orthorhombic Fe2AlSi4 (iron aluminum silicide) (Fmm2)
functional: ML-r²SCAN
bulk modulus: 171 GPa

Sr12Si3O16(OH)4 (P-42c)
functional: ML-PBEsol
predicted band gap: 3.8 eV

rhombohedral Cs6HfF12 (cesium hafnium fluoride) (R-3), neutral Cs vacancy, Cs-rich
functional: ML-r2SCAN+rVV10
formation energy: 6.2 eV

Ni3Ru3Al4Te2 (P-4m2), (001) surface
functional: ML-r²SCAN
adsorption energy of H by r2SCAN: 0.0 eV